Output of a DFT surrogate for known or invented materials

ML-HSE06 hybrid DFT predicts that V₄Mn₁₈Ba₅O₄₈ (space group R3) has a high-frequency relative permittivity of 5.6.
ML-r2SCAN meta-GGA predicts that Ni₈Ba₆S₁₅ (space group I4/m) has a hole eff. mass of 5 m₀.
ML-HSE06 hybrid DFT predicts that GaBeSiP₃ (space group Pbcn) has an estimated VBM–CBM gap of 1.6 eV.
ML-r2SCAN+rVV10 gives Sr2GeS4 (space group P21) (temperature: 300) a direction-averaged phonon thermal conductivity of the isotopically pure crystal at 300 K from the Boltzmann transport equation with r2SCAN of 0.7 W/m·K.
ML-HSE06 hybrid DFT predicts that a Sb-on-La antisite in PaYLa₂Sb₂S₁₀ (space group P2₁) (remark: further charges may be stable) has a (+/0) charge transition level above the VBM of 0.3 eV.
ML-r2SCAN meta-GGA predicts that Er₂BaS₄ (space group Pnma) (remark: 4f levels left out) has an estimated VBM–CBM gap of 2.1 eV.
ML-r2SCAN meta-GGA predicts that W₆Ni₂Ga₃Cr₃Al (space group R3̄m) has an estimated VBM–CBM gap of 0.0 eV.
ML-r2SCAN+rVV10 predicts that CuYCaTeSe₂ (space group Cmcm) has an electron band mass of 0.7 m₀.
ML-HSE06 hybrid DFT gives Pr2Zr3Ag2Cl20 (space group Pm-3m) a heat of formation of -2.0 eV/atom.
ML-r2SCAN meta-GGA gives amorphous SiO2/HfO2 with an oxide layer of 75% Na and 25% Mo (remark: a learned potential made the glass; this method failed a lab check; the HfO2 is largely crystalline) a Vth shift of -1.40 V.
ML-r2SCAN meta-GGA predicts that Cd₃MgO₄(221) (space group Cmmm) has an ionization potential of 4.9 eV.
ML-r2SCAN+rVV10 with HSE06 band edges gives a trigonal GaPO₄(101̄0)/monoclinic Te₂O₅(001) junction, fit 2 a VBO (film − the substrate) of -2.0 eV.
ML-r2SCAN+rVV10 predicts that TaSrKS₄ (space group P2₁) has a hole eff. mass of 1.5 m₀.
ML-HSE06 + SOC predicts that Al0.1875Ga0.8125As/In0.0625Al0.9375As on InP(001) (remark: this method failed a lab check) has a CBO (second layer − the first layer) of 0.3 eV.
ML-r2SCAN meta-GGA gives Ir₂SrO₆(0001) (space group P3̄1m) (from the bulk band edges) an ionization potential of 3.3 eV.
ML-r2SCAN, quasi-harmonic to first order predicts that CrAs (space group Cmcm) has a mean linear thermal expansion coefficient at 300 K from r2SCAN of 12 ppm/K.